Estimates for ideal, clean interfaces

At the ML-estimated r2SCAN+rVV10 level, Pm-3m TiRe(100) on I-42d CdSnAs2(100) (remark: this method failed a lab check: work of separation) shows a work of interfacial separation of 3.11 J m⁻².
At the ML-estimated r2SCAN+rVV10 level, Ru2B3 (10-11) (P63/mmc) covered by Ru (10-10) (P63/mmc) shows a work of interfacial separation of 5.14 J m⁻².
According to ML-estimated r2SCAN+rVV10, C2/m NbTe2(20-1) on Pm-3m LaCd(111) has a work of interfacial separation of 1.62 J m⁻².
According to ML-estimated r2SCAN+rVV10, W (111) (Im-3m) covered by ScPd3 (110) (Pm-3m) has a work of interfacial separation of 4.71 J m⁻².
At the ML-estimated r2SCAN+rVV10 level, P213 CoSi(100) on Fm-3m ScN(100) (remark: this method failed a lab check: work of separation) shows a work of interfacial separation of 2.49 J m⁻².
According to ML-estimated r2SCAN+rVV10, Ti2C (111) (Fd-3m) covered by Pm (0001) (P63/mmc) has a work of interfacial separation of 3.39 J m⁻².
According to ML-estimated r2SCAN+rVV10, MgAl2O4 (100) (Fd-3m) covered by InS (100) (Pnnm) has a work of interfacial separation of 1.13 J m⁻².
According to ML-estimated r2SCAN+rVV10, HfSi (001) (Pnma) covered by Al (100) (Fm-3m) has a work of interfacial separation of 2.21 J m⁻².